1. BaMgF4 (Cmc21), (100) surface: ML-r2SCAN occupied surface-state energy referenced to the valence band top 0.357 eV
2. (011̄2) AgHf₂(AsO₄)₃ surface (R3̄c, rhombohedral): ML-r2SCAN occupied surface-state energy referenced to the valence band top 0.63 eV
3. (101̄0) InN surface (P6₃mc, hexagonal): ML-r2SCAN occupied surface-state energy referenced to the valence band top 0.209 eV
4. C8H10CdN2O7 (C2/c), (110) surface: ML-r2SCAN+rVV10 occupied surface-state energy referenced to the valence band top 0.354 eV
5. (001) HfZn₂Cd₂SiO₈ surface (C2, monoclinic): ML-r2SCAN+U occupied surface-state energy referenced to the valence band top 0.352 eV
6. (110) Zn₄Gd₆O₁₂Te surface (I4̄3m, cubic): ML-r2SCAN occupied surface-state energy referenced to the valence band top 0.415 eV
7. (110) ZrPoO₄ surface (I4₁/a, tetragonal): ML-r2SCAN occupied surface-state energy referenced to the valence band top 0.245 eV
8. NiSc2O4 (Pnma), (021) surface: ML-r2SCAN+U occupied surface-state energy referenced to the valence band top 0.272 eV
9. (101) SrFeOSe surface (Pnma, orthorhombic): ML-r2SCAN occupied surface-state energy referenced to the valence band top 0.228 eV
10. (321) CaAu₂F₈ surface (I422, tetragonal): ML-r2SCAN occupied surface-state energy referenced to the valence band top 0.61 eV
11. (100) In₄SiS₄ surface (Pa3̄, cubic): ML-r2SCAN occupied surface-state energy referenced to the valence band top 0.331 eV
12. CsK7TlB7F32 (Pnma), (001) surface: ML-r2SCAN occupied surface-state energy referenced to the valence band top 0.246 eV
13. Ba2ZnTi2O7 (C2/c), (010) surface: ML-r2SCAN occupied surface-state energy referenced to the valence band top 0.173 eV
14. Zn2FeSiSe4 (I-42m), (110) surface: ML-r2SCAN occupied surface-state energy referenced to the valence band top 0.158 eV
15. (001) K₂PtS₂ surface (Immm, orthorhombic): ML-r2SCAN occupied surface-state energy referenced to the valence band top 0.141 eV
16. (32̄1̄2) Ba₇Nb(AsSe₃)₆ surface (R3̄, rhombohedral): ML-r2SCAN occupied surface-state energy referenced to the valence band top 0.178 eV